Machine-learning estimates for possibly hypothetical materials.

Co2Rh2Ir5 (C2/m) | ML-r²SCAN | maximum spin moment within an atomic sphere: 2.0 μB
FeVF5 (P4_2/mnm) | ML-r²SCAN+U | maximum spin moment within an atomic sphere: 3.6 μB
TbHf6Ni2B3N2 (P21/m) | ML-r²SCAN (remark: 4f moments left out) | maximum spin moment within an atomic sphere: 0.2 μB
NiInAsSe4 (R3m) | ML-r²SCAN+rVV10 | maximum spin moment within an atomic sphere: 1.2 μB
YCoF7 (P2_1/c) | ML-r²SCAN+U | maximum spin moment within an atomic sphere: 1.0 μB
K2NaRuCl6 (P-3m1) | ML-r²SCAN+rVV10 | maximum spin moment within an atomic sphere: 0.7 μB
Ba2MnGaSe5 (Cmc2_1) | ML-r²SCAN+rVV10 | maximum spin moment within an atomic sphere: 4.0 μB
Ag2MgMnF6 (P2_1/c) | ML-r²SCAN+U | maximum spin moment within an atomic sphere: 4.3 μB